Task: estimate the ML model of a learned potential result for Ge0.18As0.17Te0.39Se0.26 glass.
Answer: density 4.8 g/cm³

Task: estimate the ML model of a learned potential result for Ge0.33Sb0.17Se0.5 glass.
Answer: density 4.9 g/cm³

Task: estimate the ML model of a learned potential result for amorphous Ge20Sb11As11Se26Te32.
Answer: density 5.0 g/cm³

Q: What does an ML model of a learned potential give for SiTaOxNy glass (Si:Ta = 84:16, O:N = 64:36)?
A: The density is 3.5 g/cm³.

Q: What does an ML model of a learned potential give for amorphous Si54La41Ti5 oxide?
A: The density is 4.2 g/cm³.

Task: estimate the ML model of a learned potential result for Si0.6Mg0.35Ti0.05O1.65 glass.
Answer: density 2.5 g/cm³

Q: What does an ML model of a learned potential give for MgSiOxNy glass (Mg:Si = 50:50, O:N = 77:23)?
A: The density is 2.8 g/cm³.

Q: What does an ML model of a learned potential give for amorphous As26Sb11S53Se10?
A: The density is 3.4 g/cm³.